compound  symmetry  theory  mean electron effective mass [m_e]
cubic CrCaSr2O6  Fm-3m, cubic  ML-r²SCAN  1.25
triclinic NiNb2O10S2  P-1, triclinic  ML-r²SCAN+U  3.9
trigonal Te2S  P3m1, trigonal  ML-r²SCAN+rVV10  0.190
tetragonal SnCs2I2Cl2  I4/mmm, tetragonal  ML-r²SCAN+rVV10  0.32
Ca3BiP  P4/mbm  ML-r²SCAN+rVV10  0.272
hexagonal GaNiLa3S7  P63, hexagonal  ML-r²SCAN  7.6
triclinic MgH3NdO7S  P1, triclinic  ML-r²SCAN+rVV10  1.05
cubic TlZr4Y5O17  Pa-3, cubic  ML-r²SCAN  0.77
triclinic MoCu4Li2O6  P-1, triclinic  ML-HSE06 with spin-orbit coupling where it matters, over all directions  1.51
alpha-SrGeP2O8  -  ML-r²SCAN  0.63
monoclinic ordered Ba0.5Sr0.5PtO3  P21/m, monoclinic  ML-r²SCAN  3.1
Ba8Zn7Cu2F36  P21/c  ML-r²SCAN  20.2
rhombohedral Sn2LuErO7  R-3m, rhombohedral  ML-r²SCAN  0.34
tetragonal ZnNa2GeTe4  I-4, tetragonal  ML-r²SCAN  0.62
orthorhombic YGd2Na3O6  Fddd, orthorhombic  ML-r²SCAN+rVV10  0.61
monoclinic PbGa2CdS2O3  P21, monoclinic  ML-r²SCAN, over all directions  0.62
tetragonal Be2SiS4  I-4, tetragonal  ML-r²SCAN+rVV10  0.48
trigonal Sr3Li4Si2N6  P-31m, trigonal  ML-r²SCAN  0.65
trigonal MnBiP2O8  P321, trigonal  ML-r²SCAN+U  3.7
trigonal Al2BaSi2O8  P-3, trigonal  ML-r²SCAN+rVV10  0.49
orthorhombic TiFe4La4SrO15  Cmmm, orthorhombic  ML-r²SCAN  6.5
C8HN4O2Rb  P21/c  ML-r²SCAN+rVV10  5.4
rhombohedral FrNaCl2O8  R-3m, rhombohedral  ML-r²SCAN  0.55
CdFe4V2O12  P63/mmc  ML-r²SCAN+U  8.4